Surrogate-model predictions

Compound	Symmetry	Case	Theory	Pair binding energy at total charge +1 [eV]
InGaZnO4	P2/m	nearest-neighbor pair of Ta on the Ga site and Ca substituting for In, an ordered alloy	surrogate HSE06	0.71